Properties predicted by machine learning for possibly hypothetical materials

Q: What does ML-r²SCAN give for Ba6Zn2In3Mo4Au12 (space group R-3m)?
A: The solar absorptivity of the opaque material is 46 %.

Q: What does ML-r²SCAN give for the zirconium rhodium silicide Zr$_6$RhSi$_2$ (space group P$\bar{6}$2m, hexagonal)?
A: The solar absorptivity of the opaque material is 41 %.

Task: estimate the ML-r²SCAN result for the scandium indium oxide Sc$_3$In$_2$O$_8$ (space group Pma2, orthorhombic).
Answer: solar absorptivity of the opaque material 84 %

Q: What does ML-r²SCAN give for the zinc aluminum silicide ZnAl$_{14}$Si (space group Amm2, orthorhombic)?
A: The solar absorptivity of the opaque material is 9 %.

Task: estimate the ML-r²SCAN result for the strontium zinc gold antimonide Sr$_2$Zn$_3$AuSb$_4$ (space group P$\bar{4}$m2, tetragonal).
Answer: solar absorptivity of the opaque material 47 %

Task: estimate the ML-r²SCAN result for Si$_2$Pd$_4$ZnGa$_3$ (space group P$\bar{4}$m2, tetragonal).
Answer: solar absorptivity of the opaque material 38 %

Task: estimate the ML-r²SCAN result for Co$_3$NiPt$_4$ intermetallic (space group I4/mmm, tetragonal).
Answer: solar absorptivity of the opaque material 31 %

Task: estimate the ML-r2SCAN+rVV10 result for BeSi2Sb2 (space group R-3m).
Answer: solar absorptivity of the opaque material 49 %

Task: estimate the ML-r²SCAN result for AuZr4N2S (space group P-6m2).
Answer: solar absorptivity of the opaque material 40 %

Task: estimate the ML-r²SCAN result for the scandium aluminum silicide Sc$_2$Al$_3$Si$_2$ (space group C2/m, monoclinic).
Answer: solar absorptivity of the opaque material 41 %

Q: What does ML-r²SCAN give for Ni2RuPt4 (space group P4/nmm)?
A: The solar absorptivity of the opaque material is 22 %.

Q: What does ML-r²SCAN give for TaAl8 (space group I4/mmm)?
A: The solar absorptivity of the opaque material is 26 %.